To the reader: each result here is what a machine-learned model estimates the named functional would give, not a calculation or measurement. Some random noise has been added.

In the estimated HSE06 description of the complex formed by Fe incorporated on the Ga sublattice and Cr incorporated on the Ga sublattice in beta-Ga$_2$O$_3$, the binding energy (positive if they attract) (between neutral defects) is 0.45 eV.
The entry for zinc replacing gallium adjacent to an iron interstitial defect (Zn_Ga–Fe_i) in zinc-blende GaAs (F-43m) records the estimated HSE06 binding energy (neutral defects, energy released on pairing) as about 1.4 eV.
We report the estimated HSE06 binding energy (positive if they attract) (between neutral defects) for the complex formed by a palladium-on-gallium substitution and an antimony-on-nitrogen substitution in gallium nitride as 2.8 eV.
In the case of one Ag atom in an interstitial position at the interface of Si(100) with an overlayer of Y<sub>5</sub>Ge<sub>3</sub> (remark: an idealized interface), the interface segregation energy from estimated r²SCAN is -3.3 eV.
In estimated r²SCAN, the relaxed work of adhesion associated with Ru(0001) on BaO-terminated BaZrO<sub>3</sub>(001) (cubic perovskite structure) with B at a coverage of 0.76 ML trapped beneath the film (remark: not checked against measurements) is about 1.7 J/m^2.
Note on a F-for-O substitution neighboring vanadium at an interstitial site in rutile titanium dioxide (P4_2/mnm): binding energy Eb for neutral pair from neutral constituents (energy cost of separating the pair) with estimated HSE06 is -0.4 eV.
The table lists the estimated HSE06 cumulative binding energy for a monovacancy with two As and one Sb substituted in its first shell in diamond cubic elemental silicon (Fd-3m) (remark: all defects neutral) as 5.33 eV.
The minimum segregation energy (interface minus semiconductor interior, at the most favourable site) that estimated r²SCAN assigns to Ga substituting for Si where HfGe (FeB type) meets Si(111) (remark: an idealized interface) is about -1.39 eV.
The table lists the estimated r²SCAN relaxed adhesion energy (work per area to split the interface, minimized over which surface keeps the impurity) for the In(101)/LaGaO<sub>3</sub>(120) (orthorhombic perovskite structure) stack with 2.7 atoms/nm² of O between the layers (remark: not checked against measurements) as 0.83 J/m^2.
The predicted pair binding energy (neutral pair from neutral constituents, isolated defects minus complex) for the Mo_W-Se_S complex in tungstenite (WS2) (P6_3/mmc), using estimated HSE06, is about 0.01 eV.
Question: For the Ni_i defect at the Si(100) face beneath a layer of Ti (remark: an idealized interface), what is the segregation energy per atom (most stable interface position minus a position inside the semiconductor) in estimated r²SCAN? Answer: about -1.9 eV.
The estimated HSE06 number for the complex binding energy (positive if bound) for neutral pair from neutral constituents of the Bi–Cr complex (Bi_Sn–Cr_i) in α-SnO (P4/nmm, No. 129) is 1.3 eV.
Here the work of adhesion (energy per area to part the interface into relaxed surfaces, leaving the impurity where the energy is lower) for VSi<sub>2</sub>(0001) (C40 structure) coated with Au(111), with 1.3e15 Zr atoms per square centimetre at the boundary (remark: not checked against measurements) is given by estimated r²SCAN as 3.24 J/m^2.
